Surrogate-model predictions

According to surrogate r2SCAN, I_i diffusion in monoclinic ZrO2 in P21/c, #14 (singly negative) has a migration barrier of 1.74 eV.